ML estimates for known or invented materials:

ML-r2SCAN+SOC run on gallium phosphite (P63/m, No. 176) finished: CB spin-splitting coefficient α = 0.0000 eV Å
ML-r2SCAN+SOC run on Ag5F8Li3 (R-3m, No. 166) finished: CB spin-splitting coefficient α = 0.0000 eV Å
ML-r2SCAN+rVV10 run on FeLa2Se4 (I-4m2, No. 119) finished: E_coh per atom = 5.15 eV per atom
ML-r²SCAN run on LaRuSi (P4/nmm, No. 129) finished: universal anisotropy index A^U = 2.73